Neural-network predictions for known or invented materials (not first-principles results)

Within ML-r2SCAN with HSE06 band edges, Pd3Sn on 6H-SiC(0001) (remark: this method failed a lab check) is found to have an n-SBH of 1.27 eV.
Within ML-HSE06, monoclinic YInGe2Se6 (#15) is found to have a predicted band gap Eg of 1.34 eV.
monoclinic GaHSe (#8) was studied in ML-r2SCAN+rVV10, where its ΔEf equals -0.44 eV per atom.
Within ML-HSE06, a-Ga36.8Sc3.2O60 (remark: a learned potential made the glass) is found to have a predicted bandgap with tail states of 4.19 eV.